A fitted model's guesses.

CuFeO2 (R-3m), (11-20) surface, from the bulk band edges / ML-r2SCAN+U / electron affinity 3.9 eV
trigonal Br6CsSbSn (No. 149) / ML-r2SCAN shifted to the HSE06 gap + SOC / long-wavelength refractive index 2.1